1. Si-Sr-B-O-N glass (cation ratio Si:Sr:B = 62:25:13, N/(N+O) = 0.71): ML-r2SCAN+rVV10 (remark: a learned potential made the glass) density 3.3 g/cm³
2. Ga0.51Si0.4Ti0.09Ox glass: ML-r2SCAN+rVV10 (remark: a learned potential made the glass) density 3.6 g/cm³
3. amorphous La32B26Al21Si21 oxide: ML-r2SCAN+rVV10 (remark: a learned potential made the glass) density 4.1 g/cm³
4. Mo–W–Al glass (82 at.% Mo, 12 at.% W and 6 at.% Al): ML-r2SCAN (remark: a learned potential made the glass) density 10.6 g/cm³
5. PbHfOx glass (Pb:Hf = 88:12): ML-r2SCAN+rVV10 (remark: a learned potential made the glass) density 8.3 g/cm³
6. gallium indium tin oxide glass (Ga0.42In0.29Sn0.29O1.645): ML-r2SCAN+rVV10 (remark: a learned potential made the glass) density 6.2 g/cm³
7. In0.53Zn0.37W0.1Ox glass: ML-r2SCAN+rVV10 (remark: a learned potential made the glass) density 6.6 g/cm³
8. Ge–As–Sb–Te glass (4 at.% Ge, 23 at.% As, 23 at.% Sb and 50 at.% Te): ML-r2SCAN+rVV10 (remark: a learned potential made the glass) density 5.6 g/cm³
9. amorphous Sn49Zn32In19 oxide: ML-r2SCAN+rVV10 (remark: a learned potential made the glass) density 6.4 g/cm³
10. amorphous Sn70Te16Ge14 oxide: ML-r2SCAN+rVV10 (remark: a learned potential made the glass) density 6.0 g/cm³
11. amorphous Si51Al25Zn16B8 oxide: ML-r2SCAN+rVV10 (remark: a learned potential made the glass) density 2.7 g/cm³
12. Al-Y-O-N glass (cation ratio Al:Y = 90:10, N/(N+O) = 0.72): ML-r2SCAN+rVV10 (remark: a learned potential made the glass) density 3.4 g/cm³
13. Ge–Te–Se glass (24 at.% Ge, 59 at.% Te and 17 at.% Se): ML-r2SCAN+rVV10 (remark: a learned potential made the glass) density 5.2 g/cm³
14. amorphous Ge21Se48Te31: ML-r2SCAN+rVV10 (remark: a learned potential made the glass) density 4.7 g/cm³
15. Si0.42P0.36Zr0.22Ox glass: ML-r2SCAN+rVV10 (remark: a learned potential made the glass) density 2.9 g/cm³
16. Ge–Sb–Te glass (50 at.% Ge, 23 at.% Sb and 27 at.% Te): ML-r2SCAN+rVV10 (remark: a learned potential made the glass) density 5.6 g/cm³